Approximate values from a learned model for possibly hypothetical materials

With ML-r2SCAN meta-GGA, we obtain for the Zn2PdSe3 (1 1 6) surface (P4_2/mmc, tetragonal) an ionization energy of 5.59 eV.
With ML-r2SCAN meta-GGA, we obtain for the Mg3ZnO4 (0 1 0) surface (Pmn2_1, orthorhombic) an ionization energy of 5.90 eV.
With ML-r2SCAN meta-GGA, we obtain for the NaBi2P3O11 (1 1 1) surface (Pn-3, cubic) an ionization energy of 6.96 eV.
Calculations on the Rb2KAcH6 (0 0 1) surface (P2_1, monoclinic) with ML-r2SCAN meta-GGA yield an ionization energy of 3.95 eV.
Calculations on the (130) surface of Al2Se3 (Imm2) with ML-r2SCAN meta-GGA yield an ionization energy of 6.27 eV.
Calculations on the BaMgSbH (11-20) surface (P3m1, trigonal) with ML-r²SCAN+rVV10 yield an ionization energy of 4.26 eV.
With ML-r2SCAN meta-GGA, we obtain for the KSr4P3 (0 0 1) surface (P4/mmm, tetragonal) an ionization energy of 2.42 eV.
With ML-r2SCAN meta-GGA, we obtain for the (101) surface of Ga3VO7 (C2) an ionization energy of 7.64 eV.
With ML-r2SCAN meta-GGA, we obtain for the NbVO5 (1 0 -1) surface (P2_1/m, monoclinic) an ionization energy of 8.46 eV.
With ML-r2SCAN meta-GGA, we obtain for the (010) surface of AgInTeS (Cc) an ionization energy of 5.67 eV.
Calculations on the Bi2ZnSe4 (01-15) surface (R-3m, rhombohedral) with ML-r²SCAN+rVV10 yield an ionization energy of 5.19 eV.
With ML-r²SCAN+rVV10, we obtain for the In4SnSe8 (1 0 2) surface (P-4, tetragonal) an ionization energy of 5.84 eV.